These calculated values have been blurred a little, so none is exact.

The top of the highest hop in which the guest moves that approximate hybrid DFT (HSE06) assigns to vacancy-mediated Te diffusion on the As sublattice in AlAs (F-43m, zinc-blende, neutral charge state) is 2.34 eV.
For vacancy-mediated Ta diffusion on the Ni sublattice in Ni (Fm-3m, fcc), the approximate DFT (r2SCAN) top of the highest hop in which the guest moves is about 0.8 eV.
The table lists the approximate DFT (r2SCAN) top of the highest hop in which the guest moves for vacancy-mediated N diffusion on the O sublattice in TiO2 (I41/amd, anatase, 1+ charge state) (remark: The lowest form's or the saddle's largest moves, in the smaller cell and then in HSE06, add up to over 0.8 Å, so HSE06's value is less sure) as about 0.38 eV.
The approximate hybrid DFT (HSE06) value of the top of the highest hop in which the guest moves for vacancy-mediated Sc diffusion on the Zn sublattice in ZnS (F-43m, zinc-blende, 1- charge state) is 0.6 eV.
Modelling vacancy-mediated Sc diffusion on the Zn sublattice in ZnS (F-43m, zinc-blende, 1- charge state) with approximate hybrid DFT (HSE06), one finds that the top of the highest hop in which the guest moves is about 0.11 eV.
The approximate hybrid DFT (HSE06) data give the top of the highest hop in which the guest moves for vacancy-mediated Hf diffusion on the Ga sublattice in GaSb (F-43m, zinc-blende, 2- charge state) (remark: At the lowest form or the saddle a carrier is only weakly bound, and spreads over much of the supercell) as 0.85 eV.
The approximate DFT (r2SCAN) prediction for the top of the highest hop in which the guest moves of Re migration by the vacancy mechanism in NiSi2 (Fm-3m, fluorite-type, on Ni's site, paired with a vacancy of Ni) (remark: The final single points moved r2SCAN's barrier by +0.30 eV, so it depends on the k-points, or on which electronic state a run finds; In r2SCAN the search met a form with two or more host atoms on other elements' sites, 2.6 eV under the path's top; The r2SCAN search in 96 sites also met a path whose top is at only about 2.8 eV) is 4.99 eV.
With approximate DFT (r2SCAN), the top of the highest hop in which the guest moves for vacancy-mediated Ga diffusion on the Ni sublattice in NiSi2 (Fm-3m, fluorite-type) (remark: In r2SCAN the search met a form with two or more host atoms on other elements' sites, 3.3 eV under the path's top; The r2SCAN search in 96 sites also met a path whose top is at only about 3.0 eV) is about 0.89 eV.
The value we adopt for the approximate hybrid DFT (HSE06) top of the highest hop in which the guest moves of vacancy-mediated Ti diffusion on the Ga sublattice in Ga2O3 (C2/m, β-phase, 2- charge state) is 2.9 eV.
Checked the approximate DFT (r2SCAN) top of the highest hop in which the guest moves for vacancy-mediated Zn diffusion on the Co sublattice in CoSi2 (Fm-3m, fluorite-type) and got 2.2 eV.
Approximate hybrid DFT (HSE06) | F migration by the vacancy mechanism in BN (F-43m, zinc-blende, on N's site, paired with a vacancy of N, charge +3) (remark: The guest and the vacancy have formal charges of one sign, so they may repel, and be kept together only by the definition) | top of the highest hop in which the guest moves | 4.4 eV
The predicted top of the highest hop in which the guest moves for vacancy-mediated Cd diffusion on the Mg sublattice in MgO (Fm-3m, rock-salt, 2- charge state), using approximate DFT (r2SCAN), is 1.20 eV.
Here the top of the highest hop in which the guest moves for vacancy-mediated B diffusion on the Sc sublattice in Sc2O3 (Ia-3, bixbyite, 3- charge state) is given by approximate DFT (r2SCAN) as 2.1 eV.
For a system consisting of vacancy-mediated B diffusion on the Ge sublattice in Ge (Fd-3m, diamond-cubic, 1- charge state) (remark: At the lowest form or the saddle a carrier is only weakly bound, and spreads over much of the supercell), the approximate DFT (r2SCAN) top of the highest hop in which the guest moves is about 2.93 eV.
We report the approximate DFT (r2SCAN) top of the highest hop in which the guest moves for vacancy-mediated vanadium diffusion on the Ni sublattice in NiSi (Pnma, orthorhombic) (remark: The search reached its limit of time before it had tried every likely hop, so a lower path is likelier than usual) as about 1.26 eV.
Result for vacancy-mediated N diffusion on the O sublattice in TiO2 (P42/mnm, rutile, 1+ charge state) (remark: The test that the top is a first-order saddle didn't settle), approximate hybrid DFT (HSE06) level, top of the highest hop in which the guest moves: about 1.22 eV.
The approximate DFT (r2SCAN) value of the top of the highest hop in which the guest moves for Sn migration by the vacancy mechanism in Rh (Fm-3m, fcc, on Rh's site, paired with a vacancy of Rh) is 0.71 eV.
